Estimated by a model fitted to DFT

According to estimated DFT-HSE06, interstitial Li paired with substitutional W on the Ga site in wurtzite gallium nitride (remark: shallow levels aren't counted) has a trap level E_t − E_v (+4/+3) of 0.75 eV.
At the ML-estimated DFT-HSE06 level, substitutional Mn on the Hf site paired with substitutional Mg on the Hf site in monoclinic hafnium oxide shows a pair binding energy (Fermi level in the middle of the gap, positive means attraction) of -0.17 eV.
At the ML-DFT-HSE06 level, Ga on Al's site next to interstitial Co in wurtzite AlN (space group P63mc) shows a pair binding energy ((Ga_Al-Co_i)[−1] formed from Ga_Al[0] + Co_i[−1], positive means attraction) of 0.37 eV.
At the ML-DFT-r2SCAN level, N_i diffusion in corundum alumina (charge state -1) shows a migration barrier of 1.8 eV.
At the ML-DFT-HSE06 level, interstitial C paired with substitutional Si on the As site in zinc blende gallium arsenide (space group F-43m) (remark: shallow levels aren't counted) shows a trap level E_t − E_v (0/−1) of 0.64 eV.
According to surrogate DFT-HSE06, substitutional W on the In site paired with substitutional S on the O site in c-indium oxide has a pair binding energy (neutral pair from neutral constituents, positive means attraction) of -0.03 eV.
According to estimated DFT-HSE06, substitutional In on the Hf site paired with substitutional Fe on the Zr site in HfZrO4 (HZO) (space group Pc) (compositionally ordered alloy) has a pair binding energy ((Fe_Zr-In_Hf)[−5] formed from Fe_Zr[−4] + In_Hf[−1], positive means attraction) of -0.33 eV.
At the surrogate DFT-HSE06 level, substitutional Ta on the Si site paired with substitutional Be on the Si site in Si2N2O (disilicon dinitride oxide) (space group Cmc21) (remark: shallow levels aren't counted) shows a trap level E_t − E_v (0/−1) of 1.1 eV.